Machine-learning estimates, not calculations

Pt (111) on a Sr-terminated cubic perovskite-type SrMoO3 (001) substrate by ML-predicted r2SCAN+rVV10 (remark: this method has passed no lab check, and failed one on pairs that react) → work of separation 1.99 J/m²